Estimated by a model fitted to DFT

Formula, Space group, Case, Method, Remark, (0/+) donor level above the valence band [eV]
4H-silicon carbide, P6₃mc, defect pair of Pt at the Si position and a Si-site vacancy, ML-predicted HSE06, shallow levels aren't counted, 0.38